Predictions of a model fitted to DFT for materials that may not exist (not first-principles results):

At the ML-r2SCAN+rVV10 with HSE06 band edges level, a cubic NdSe(100)/rhombohedral NaN<sub>3</sub>(01-12) Schottky contact (remark: this method failed a lab check; 4f levels left out) shows a Schottky barrier height for electrons of 0.91 eV.

According to ML-r2SCAN+rVV10 with HSE06 band edges, Fm-3m Al(111) on Cmcm NaAlF4(010) (remark: this method failed a lab check) has a Schottky barrier height for electrons of 3.42 eV.

At the ML-r2SCAN+rVV10 with HSE06 band edges level, Fm-3m Pd(111) on R-3c NdAlO3(0001), fit 4 (remark: this method failed a lab check; 4f levels left out) shows a Schottky barrier height for electrons of 2.36 eV.

According to ML-r2SCAN+rVV10 with HSE06 band edges, a cubic ZrN(100)/orthorhombic MgNb<sub>2</sub>O<sub>6</sub>(110) Schottky contact (remark: this method failed a lab check) has a Schottky barrier height for electrons of 0.66 eV.

According to ML-r2SCAN+rVV10 with HSE06 band edges, a tetragonal NbP(001)/cubic CoSb<sub>3</sub>(110) Schottky contact (remark: this method failed a lab check) has a Schottky barrier height for electrons of 0.69 eV.

At the ML-r2SCAN+rVV10 with HSE06 band edges level, a cubic VIr<sub>3</sub>(111)/orthorhombic Sc<sub>2</sub>S<sub>3</sub>(001) Schottky contact (remark: this method failed a lab check) shows a Schottky barrier height for electrons of 0.22 eV.

At the ML-r2SCAN+rVV10 with HSE06 band edges level, a rhombohedral PtCoO<sub>2</sub>(0001)/orthorhombic GeSe(100) Schottky contact (remark: this method failed a lab check) shows a Schottky barrier height for electrons of 0.26 eV.

According to ML-r2SCAN+rVV10 with HSE06 band edges, Pnma NiSi(001) on Pnma BeAl2O4(010) (remark: this method failed a lab check) has a Schottky barrier height for electrons of 3.33 eV.

At the ML-r2SCAN+rVV10 with HSE06 band edges level, P63/mmc Mg(0001) on Pm-3m BaSnO3(100) (remark: this method failed a lab check) shows a Schottky barrier height for electrons of -0.80 eV.

According to ML-r2SCAN+rVV10 with HSE06 band edges, a W(110) [Im-3m]/cubic TlBr(110) Schottky contact (remark: this method failed a lab check) has a Schottky barrier height for electrons of -0.07 eV.

At the ML-r2SCAN+rVV10 with HSE06 band edges level, a cubic Co(111)/orthorhombic Cs<sub>2</sub>S(100) Schottky contact (remark: this method failed a lab check) shows a Schottky barrier height for electrons of 2.73 eV.

At the ML-r2SCAN+rVV10 with HSE06 band edges level, a trigonal Sb<sub>2</sub>Te(0001)/orthorhombic PbCl<sub>2</sub>(001) Schottky contact (remark: this method failed a lab check) shows a Schottky barrier height for electrons of 1.45 eV.

At the ML-r2SCAN+rVV10 with HSE06 band edges level, P63/mmc Ti2AlN(0001) on Fm-3m CaF2(110) (remark: this method failed a lab check) shows a Schottky barrier height for electrons of 2.07 eV.

At the ML-r2SCAN+rVV10 with HSE06 band edges level, Fm-3m Pt(111) on P42/mbc PdS(100) (remark: this method failed a lab check) shows a Schottky barrier height for electrons of 0.12 eV.

At the ML-r2SCAN+rVV10 with HSE06 band edges level, an orthorhombic LaRh(010)/cubic InAs(110) Schottky contact (remark: this method failed a lab check) shows a Schottky barrier height for electrons of -0.31 eV.

According to ML-r2SCAN+rVV10 with HSE06 band edges, a hexagonal AuSn(10-11)/cubic CdTe(110) Schottky contact (remark: this method failed a lab check) has a Schottky barrier height for electrons of 0.46 eV.